Surrogate-model predictions

MgWO₄ (010) (P2/c)/BaSe (100) (Fm-3m) junction by ML-predicted r2SCAN+rVV10 → work of separation 0.8 J/m²
Ti (0001) coating on anatase-type TiO₂ (101) by ML-predicted r2SCAN+rVV10 (remark: this method failed a lab check: a work of adhesion's change between two substrates) → work of separation 3.3 J/m²
Pd (111) coating on Al-terminated Ta₂AlC (0001) by ML-predicted r2SCAN+rVV10 (remark: this method has passed no lab check, and failed one on pairs that react) → work of separation 4.9 J/m²
P-3m1 SrMg2As2(10-11) on R-3m RbTbSe2(10-11) by ML-predicted r2SCAN+rVV10 → work of separation 0.7 J/m²
CuI (110) (F-43m)/BaTiF₆ (11-20) (R-3m) junction by ML-predicted r2SCAN+rVV10 → work of separation 0.2 J/m²
Im-3m W(100) on P6/mmm YSi2(10-10) by ML-predicted r2SCAN+rVV10 → work of separation 4.7 J/m²
Ni(111) on MgTiO3(10−14) (ilmenite structure) by ML-predicted r2SCAN+rVV10 (remark: this method failed a lab check: a work of adhesion's change between two substrates) → work of separation 1.3 J/m²
LaZn (100) (Pm-3m)/Pr₂O₃ (100) (Ia-3) junction by ML-predicted r2SCAN+rVV10 (remark: this method failed a lab check: work of separation) → work of separation 1.6 J/m²
Mg (10-10) (P6₃/mmc)/HfB₁₂ (110) (Fm-3m) junction by ML-predicted r2SCAN+rVV10 → work of separation 2.8 J/m²
V₂GaC (0001) (P6₃/mmc)/ZnGa₂S₄ (100) (I-4) junction by ML-predicted r2SCAN+rVV10 (remark: this method failed a lab check: work of separation) → work of separation 2.7 J/m²
P-4m2 HgCdTe2(100) [zincblende (110)] on P-421m BaS3(001) by ML-predicted r2SCAN+rVV10 → work of separation 0.4 J/m²
Ru (10-10) (P6₃/mmc)/GeTe (111) (Fm-3m) junction by ML-predicted r2SCAN+rVV10 (remark: this method failed a lab check: work of separation) → work of separation 2.6 J/m²